Approximate values from a learned model (not first-principles results):

* monoclinic Mg₂HgZn₂Se₅ in Cm, (001) surface: ML-r2SCAN+rVV10 surface energy σ 0.5 J/m²
* MgIn2SiN4 in I-42m, In on Mg's site: ML-r2SCAN with HSE06 band edges (remark: further charges may be stable) trap level Et − Ev (0/+1) 2.4 eV